## Cs2Th(BO3)2 (R-3m, #166)
ML-r2SCAN shifted to the HSE06 gap results
coefficient of direct absorption for 589 nm light: 0.0 per μm

## NiCr2O7 (P-1)
ML-r2SCAN+U shifted to the HSE06 gap results
estimated E_onset − Eg: 0.086 eV

## NaFe4CrO8 (C2/m, #12)
ML-r2SCAN+U results
magnetisation μ0M: 0.140 T

## LaRh2Ge (Cmcm)
ML-r2SCAN meta-GGA results
electronic density of states N(EF) with SO coupling: 0.435 per eV per atom

## Ba4SiNi4Rh (P31m, #157)
ML-r2SCAN+rVV10 results
absorptive part of the interband relative permittivity at 1.5 eV: 15.4

## P-3m1 Mg3Sb2(0001) on Fd-3m Ge(111), fit 2
ML-r2SCAN+rVV10 results
interface dipole: -1.54 eV

## FeP4 (P21/c, #14), O-for-P substitution (OP), under the most favorable growth conditions for the defect
ML-r2SCAN with HSE06 band edges results
remark: further charges may be stable
E_form at the VBM (q = 0): 2.35 eV

## Ru3GaGe2 (P4/mmm)
ML-r2SCAN meta-GGA results
resistivity scaling figure of merit ρλ for the best axis: 10.6 ×10⁻¹⁶ Ω m²

## Pd3CoNb2O9 (P-3m1, #164)
ML-r2SCAN+U shifted to the HSE06 gap results
E_onset (direct absorption, α = 1/μm): 2.19 eV

## VRh2Zn (Pmmn)
ML-r2SCAN meta-GGA results
imaginary part of the relative permittivity at 633 nm: 39.7

## MgSnBi2 (I-42d, #122)
ML-r2SCAN meta-GGA results
minimum unscreened plasma frequency: 0.42 eV

## CuZn3Ga2 (P4/mmm, #123)
ML-r2SCAN meta-GGA results
worst-axis ρ0λ: 9.3 ×10⁻¹⁶ Ω m²

## In2MoPt2W (Cmcm)
ML-r2SCAN meta-GGA results
energy of the lowest plasmon mode: 14.2 eV

## K2InOF5 (I4mm)
ML-r2SCAN+U results
electron eff. mass (ab plane): 5.9 m₀

## Ba4Pa3VMg12 (Im-3m, #229)
ML-r2SCAN meta-GGA results
density ρ: 4.27 g cm⁻³

## Zn6MoPt (Pm-3, #200)
ML-r2SCAN meta-GGA results
absorption cross section per particle volume (C_abs/V) for a small sphere immersed in water, 400 to 700 nm: 12.1 μm²/μm³

## Rb2NaMnO4 (P21/m, #11)
ML-r2SCAN+U results
energy separation to the next conduction band of the same spin: 0.01 eV

## Y4Ru3In (P4/mmm, #123)
ML-r2SCAN meta-GGA results
absorptive part of the interband relative permittivity at 3 eV: 11.9

## Zr2Sc12TiZn2In7 (Pmma, #51)
ML-r2SCAN meta-GGA results
absorption cross section per particle volume (C_abs/V) for a small sphere immersed in water, 700 to 1350 nm: 5.14 μm²/μm³

## Mg2Cd2O3S (C2, #5)
ML-r2SCAN+rVV10 results
cohesive energy Ec: 4.11 eV/atom

## Mo2W2Rh (I4/mmm, #139)
ML-r2SCAN meta-GGA results
absorptive part of the interband relative permittivity at 1 eV: 50.7

## MgScCF (R-3m, #166)
ML-r2SCAN meta-GGA results
density ρ: 3.27 g cm⁻³

## Cs3As2Br6I3 (P3, #143)
ML-r2SCAN+rVV10 shifted to the HSE06 gap results
limiting efficiency of a 0.5-micrometre-thick solar cell based on the direct absorption spectrum: 9.9 %

## Ba3Lu2Cu6Sb6Se21 (Immm)
ML-r2SCAN+rVV10 results
F_vib including zero-point energy at 298 K: -51 meV per atom

## MgHg2S3 (Imm2, #44), H interstitial defect (H_i)
ML-r2SCAN+rVV10, against HSE06's band edges results
deepest defect level measured from the nearest band edge: 0.154 eV

## P42/mnm Bi2MgO6(101)/P63/mmc InSe(0001) interface
ML-r2SCAN+rVV10 results
interface dipole: 1.24 eV

## Ag2CdSnS4 (I-42m, #121)
ML-r2SCAN+rVV10 and r2SCAN results
largest shear component of the piezoelectric strain tensor: 19.9 pC/N

## Na2CaCeF8 (I-4m2, #119)
ML-r2SCAN shifted to the HSE06 gap results
n(E ⊥ c) at 589 nm: 1.57

## Cs2U3AuBr2ClO9 (Cm, #8)
ML-HSE06 hybrid DFT results
estimated smallest direct gap: 2.77 eV

## Ca7Y2ZnIr7Au7 (Pm, #6)
ML-r2SCAN meta-GGA results
remark: probably metallic, and in good metals electrons carry most of the heat
minimum lattice thermal conductivity: 0.562 W m⁻¹ K⁻¹

## TiNi5Si2 (I4/mmm)
ML-r2SCAN meta-GGA results
absorptive part of the interband relative permittivity at 1 eV: 35.2

## K3ScHRuF11 (I-4m2, #119)
ML-r2SCAN shifted to the HSE06 gap results
n(E ⊥ c) at 589 nm: 1.52